At the ML-RPBE level, a (21-31) slab of WC-type zirconium monotelluride shows an adsorption energy of CO by RPBE of -2.08 eV.
According to ML-GGA-PBEsol, Mn2GaC (P63/mmc) has a phonon-limited resistivity at 300 K of 43.2 μΩ cm.